Surrogate-model predictions

## wurtzite GaN [P63mc], As on N's site next to Ta on Ga's site
ML-HSE06 results
binding energy (positive if they attract) (Fermi level at the conduction band's bottom): 0.45 eV

## ZnSe [F-43m, cubic], diffusion of interstitial Ge, zinc-blende, -2 charge state
surrogate r2SCAN results
migration barrier: 0.89 eV

## 4H-SiC [P63mc, hexagonal], K-P pair (K_i–P_C)
ML-predicted HSE06 results
binding energy (positive if they attract) (P_C(+1) + K_i(+1) → P_C–K_i(+2)): -0.35 eV

## HfZrO4 [Pc], Sc on Hf's site next to Zn on Hf's site, an ordered alloy
ML-predicted HSE06 results
binding energy (positive if they attract) (Fermi level at the conduction band's bottom): -0.37 eV

## rutile SnO2, Ti-Na pair (Ti_Sn–Na_Sn)
ML-HSE06 results
remark: shallow levels aren't counted
transition level above valence band (-1/-2): 1.4 eV

## monoclinic ZrO2, Nb-Mg pair (Nb_Zr–Mg_Zr)
ML-HSE06 results
remark: shallow levels aren't counted
transition level above valence band (+1/-1): 1.17 eV

## ferroelectric orthorhombic HfO2, Mo-Al pair (Mo_Hf–Al_Hf)
surrogate HSE06 results
binding energy (positive if they attract) (Al_Hf(-1) + Mo_Hf(-3) → Al_Hf–Mo_Hf(-4)): -0.18 eV

## MgO [Fm-3m, cubic], diffusion of interstitial Cl, rock-salt, +3 charge state
ML-r2SCAN results
migration barrier: 1.43 eV

## YOF [R-3m, rhombohedral], diffusion of interstitial Cr, rhombohedral, neutral
ML-predicted r2SCAN results
migration barrier: 1.63 eV

## 2H-WS2 [P63/mmc], vacancy of S next to interstitial K
ML-estimated HSE06 results
remark: shallow levels aren't counted
transition level above valence band (+1/0): 0.57 eV

## rutile TiO2, Sb-F pair (Sb_Ti–F_O)
ML-predicted HSE06 results
remark: shallow levels aren't counted
transition level below conduction band (+2/+1): 0.41 eV

## HfSiO4 [I41/amd, tetragonal], diffusion of interstitial vanadium, zircon-type, neutral
estimated r2SCAN results
migration barrier: 0.76 eV

## wurtzite ZnO, Ni-As pair (Ni_Zn–As_O)
ML-estimated HSE06 results
binding energy (positive if they attract) (As_O(+3) + Ni_Zn(0) → As_O–Ni_Zn(+3)): 1.25 eV

## diamond cubic Si [Fd-3m, cubic], Fe-Te pair (Fe_i–Te_Si)
ML-HSE06 results
binding energy (positive if they attract) (Fermi level at mid-gap): -0.02 eV

## CaF2 [Fm-3m], Cl on F's site next to Si on F's site
estimated HSE06 results
binding energy (positive if they attract) (between neutral defects): 1.33 eV

## α-SnO [P4/nmm], Mo on Sn's site next to Te on O's site
ML-predicted HSE06 results
binding energy (positive if they attract) (Mo_Sn(0) + Te_O(0) → Mo_Sn–Te_O(0)): 0.22 eV

## GeO2 [P42/mnm, tetragonal], diffusion of interstitial Br, rutile, -1 charge state
estimated r2SCAN results
migration barrier: 0.44 eV

## beta-Ga2O3 [C2/m, monoclinic], O-Mo pair (O_i–Mo_Ga)
ML-estimated HSE06 results
remark: shallow levels aren't counted
transition level below conduction band (+1/0): 1.55 eV

## BN [F-43m, cubic], diffusion of interstitial Cr, zinc-blende, +2 charge state
ML-estimated HSE06 results
migration barrier: 2.57 eV

## sapphire (Al2O3), La-Fe pair (La_Al–Fe_Al)
ML-HSE06 results
remark: shallow levels aren't counted
transition level below conduction band (+3/+2): 8.06 eV